At the ML-r2SCAN level, a neutral antimony-site vacancy in Cr5Gd2Sb [I4/mcm] (Sb-rich limit) shows an unrelaxed defect formation energy of 4.0 eV.

At the ML-r2SCAN level, Sr2Hf2PN3O16 [C2/m] shows a minimal lattice thermal conductivity (k_min) of 1.0 W/(m K).

At the ML-r2SCAN level, Hf3VO6 [R3] shows a cohesive energy of 7.4 eV/atom.

At the ML-r2SCAN level, SrCaLa8Si6O26 [P3] (at a temperature of 300 K) shows a wavenumber below which vibrational modes carry 50% of the heat current of 48 1/cm.

According to ML-r2SCAN+U, CoSnF7 [P2_1] (at a temperature of 300 K) has a lattice thermal conductivity at a grain size of 100 nm of 2.0 W/(m K).

At the ML-r2SCAN+rVV10 level, Ge2Te [P-3m1] shows a constant-volume specific heat capacity at 298 K of 0.26 kJ/(kg K).

According to ML-r2SCAN with HSE06 band edges, a selenium-site vacancy in Cs3Al3OSe4S [P2_1/c] (growth conditions giving the lowest defect formation energy) (remark: further charges may be stable) has a formation energy at the VBM for charge state +1 of -0.3 eV.

According to ML-r2SCAN+rVV10, an orthorhombic KNbO3 (100)/rhombohedral RbNdSe2 (10-11) stack has an interface dipole of -0.6 eV.